# Learned estimates of DFT results for materials that may not exist

a-Si0.74Al0.17Sc0.09OxNy (N/(N+O) = 0.3) by ML-r²SCAN (remark: a learned potential made the glass) => energy of formation -2.37 eV/atom
amorphous As62Y34Ti4 oxynitride with 12% N by ML-r²SCAN (remark: a learned potential made the glass) => energy of formation -2.41 eV/atom
amorphous Si88Ta12 oxynitride with 40% N by ML-r²SCAN (remark: a learned potential made the glass) => energy of formation -2.05 eV/atom
a-As38S27Si27Te8 by ML-r2SCAN+D3 (remark: a learned potential made the glass) => energy of formation -0.16 eV/atom
amorphous Al93Ta7 oxide by ML-r²SCAN (remark: a learned potential made the glass) => energy of formation -3.09 eV/atom
a-Ga30Si26Te44 by ML-r2SCAN+D3 (remark: a learned potential made the glass) => energy of formation -0.15 eV/atom
a-Si0.84Y0.16OxNy (N/(N+O) = 0.09) by ML-r²SCAN (remark: a learned potential made the glass) => energy of formation -2.84 eV/atom
amorphous Si48Y44Sr8 oxide by ML-r²SCAN (remark: a learned potential made the glass) => energy of formation -3.37 eV/atom
a-S63Sb20Te17 by ML-r2SCAN+D3 (remark: a learned potential made the glass) => energy of formation -0.03 eV/atom
a-SiO2-Y2O3-Ta2O5 (19.6 mol% Y2O3 and 11.1 mol% Ta2O5, balance SiO2) by ML-r²SCAN (remark: a learned potential made the glass) => energy of formation -3.18 eV/atom
a-As86Si14 by ML-r2SCAN+D3 (remark: a learned potential made the glass) => energy of formation -0.05 eV/atom
a-Ga8S63Si29 by ML-r2SCAN+D3 (remark: a learned potential made the glass) => energy of formation -0.60 eV/atom